Estimates, from a fitted model

Columns: ML-estimated band gap [eV]; ML-estimated volume per atom [Å³ per atom]; ML-estimated melting point [K]
Cs0.6Rb0.4YSnS4 is 2.48 28.8 1268
Lu2CaNiO5 is 2.68 12.06 2332
Cs0.9Rb0.1ZrCuS3 is 1.42 23.6 1365
YTl6Ge6N3O30 is 3.27 14.69 961
DyPdSCl3 is 1.95 24.7 890
La0.8Ce0.2CuW2O8 is 2.26 13.48 1455
LiB3P2S10 is 3.36 20.9 742
RbBMo3S8 is 1.52 20.8 1362
LiInTe1.46O0.54 is 1.50 26.0 975
OsS1.8Se0.2 is 1.77 15.20 1809
Mg2Hg5Sb2Te12 is 0.83 32.5 779
Gd0.98Ho1.02O3 is 5.75 14.24 2517
cubic BaTe0.98Se0.02 (Fm-3m) is 3.28 42.0 2005
hexagonal Al0.06In0.94S (P6_3/mmc) is 1.93 24.0 1055
HBr3O8 is 4.22 14.30 382
Al0.04In0.96Sb is 0.29 33.9 810
Sb0.03GaN0.97 is 2.61 11.84 2119
Cu2GeSe1.92S1.08 is 1.17 20.5 978
Eu0.4Sr0.6Cu2GeS4 is 2.19 20.5 1295
BaB6O10 is 6.12 10.86 1091
RbNbSe2S7 is 1.78 25.4 792
BaZn0.2Hg0.8Se2 is 1.67 30.0 1204
Al4SnS7 is 3.38 22.7 1288
Y2In2Ag2TeS6 is 1.87 23.7 1278